Learned estimates of DFT results for known or invented materials.

Ga2Si2O5(OH)4 (P1, no. 1) | ML-HSE06 | electronic permittivity: 2.5